# Approximate values from a learned model (not calculations)

Cs2PdTe2 (Pbam)
functional: ML-r²SCAN+rVV10
formation energy: -0.96 eV per atom

film of ZnAl₂Te₄(100) on BaAu₂P₄(001)
functional: ML-r²SCAN+rVV10
remark: this method failed a lab check
W_sep: 0.50 J/m2

amorphous Al78Ir22 oxide
functional: ML-r²SCAN
remark: a learned potential made the glass
static relative permittivity: 9.9

PtAl(201) surface (P4/mmm)
functional: ML-r²SCAN
surface energy: 1.49 J/m2

film of Ni₂Si(001) on c-BN(100), coincidence cell 2
functional: ML-r²SCAN+rVV10
remark: this method failed a lab check
W_sep: 3.17 J/m2

CuP₁₀ (P1̄), N replacing P
functional: ML-r²SCAN+rVV10 with HSE06 band edges
remark: further charges may be stable
trap level E_t − E_v (0/-): 1.59 eV

amorphous Nb₁₅.₅Hf₁₀.₆Sr₆.₉O₆₆.₉
functional: ML-r²SCAN+rVV10
remark: a learned potential made the glass
elastic modulus: 84 GPa

C2Se2Cl4 (Pbca), Sb on Se's site
functional: an ML model of the study of a defect (r²SCAN+rVV10, against HSE06's band edges)
remark: further charges may be stable
E_f(defect) at E_F = (E_V + E_C)/2 for the most favorable chemical potentials: 2.31 eV

GaCdAgSiP₂S₂ (P4̄2₁m), neutral Cd-site vacancy, Cd-rich
functional: ML-r²SCAN+rVV10
E_f: 2.55 eV

a-SiO₂/beryllium oxide/a-HfO₂ heterostructure with an interlayer cation sheet density of 10.9×10¹⁴ cm⁻²
functional: ML-r²SCAN
remark: a learned potential made the glass; this method failed a lab check; the HfO2 is largely crystalline
threshold voltage shift: 0.054 V

amorphous Y0.6Dy0.4O1.29N0.14 on Ge
functional: ML-r²SCAN with hybrid band edges
remark: a learned potential made the glass; this method failed a lab check; 4f levels left out
electron barrier height: 2.19 eV

Mg₀.₂₅Cd₀.₇₅Te–Cd₀.₃₁₂₅Hg₀.₆₈₇₅Te heterointerface on InAs₀.₂₅Sb₀.₇₅(001)
functional: ML-HSE06+SOC
remark: this method failed a lab check
ΔE_v (Cd₀.₇₅Mg₀.₂₅Te relative to Hg₀.₆₈₇₅Cd₀.₃₁₂₅Te): -0.50 eV